Predictions of a model fitted to DFT for known or invented materials:

scandium manganese oxide ScMn4O8 (C2/m) by ML-r²SCAN+U -> splitting between the top valence band and the next same-spin band 0.558 eV
BaSrCo2F8 (P-1) by ML-r²SCAN+U -> splitting between the top valence band and the next same-spin band 0.011 eV
manganese zinc iron fluoride Mn6ZnFe2F18 (P6_3) by ML-r²SCAN+U -> splitting between the top valence band and the next same-spin band 0.014 eV
magnesium iron hydride MgFeH4 (Cmmm) by ML-r²SCAN+U -> splitting between the top valence band and the next same-spin band 0.150 eV
MgV3O(PO4)3 (I-4) by ML-r²SCAN+U -> splitting between the top valence band and the next same-spin band 0.023 eV
KCu2Mg2V3O12 (C2/c) by ML-r2SCAN -> splitting between the top valence band and the next same-spin band 0.003 eV
nickel vanadium oxide NiV2O4 (P2_1/c) by ML-r²SCAN+U -> splitting between the top valence band and the next same-spin band 0.002 eV
lithium neptunium scandium sulfide Li2NpScS4 (P2/m) by ML-r2SCAN -> splitting between the top valence band and the next same-spin band 0.123 eV
samarium nickel oxide Sm2NiO4 (I4/mmm) by ML-r2SCAN -> splitting between the top valence band and the next same-spin band 0.640 eV
Li4Zr3V6Zn2IrO24 (P21/c) by ML-r2SCAN -> splitting between the top valence band and the next same-spin band 0.002 eV
strontium lithium iron oxide SrLi12Fe4O12 (R-3c) by ML-r²SCAN+U -> splitting between the top valence band and the next same-spin band 0.004 eV
In2AgFeS4 (C2/c) by ML-r²SCAN+rVV10 -> splitting between the top valence band and the next same-spin band 0.060 eV
RbYCrFe3Mo2O14 (I-4) by ML-r²SCAN+U -> splitting between the top valence band and the next same-spin band 0.076 eV
zinc indium molybdenum oxide Zn2InMoO6 (P2_1/c) by ML-r²SCAN+U -> splitting between the top valence band and the next same-spin band 0.005 eV
C16H20FeMo6N6O22 (P-1) by ML-r²SCAN+rVV10 -> splitting between the top valence band and the next same-spin band 1.298 eV
palladium chromium titanium oxide PdCrTiO6 (P4_2nm) by ML-r2SCAN -> splitting between the top valence band and the next same-spin band 0.001 eV
MgZnNiMnSi4O12 (P1) by ML-r²SCAN+U -> splitting between the top valence band and the next same-spin band 0.062 eV
chromium neptunium oxide CrNpO6 (C2) by ML-r²SCAN+rVV10 -> splitting between the top valence band and the next same-spin band 0.268 eV
Ir6CI15 (P2_1/c) by ML-r²SCAN+rVV10 -> splitting between the top valence band and the next same-spin band 0.009 eV
Mg2CoB2O6 (P-31m) by ML-r²SCAN+U -> splitting between the top valence band and the next same-spin band 0.024 eV
FrCsEu2Mo4O16 (Pna21) by ML-r2SCAN -> splitting between the top valence band and the next same-spin band 0.000 eV
LiBaGdSe3 (Cmcm) by ML-r2SCAN -> splitting between the top valence band and the next same-spin band 0.017 eV
K3Rb21Gd8F48 (P21/c) by ML-r2SCAN -> splitting between the top valence band and the next same-spin band 0.001 eV
strontium plutonium hydride SrPu2H8 (C2/m) by ML-r2SCAN -> splitting between the top valence band and the next same-spin band 0.033 eV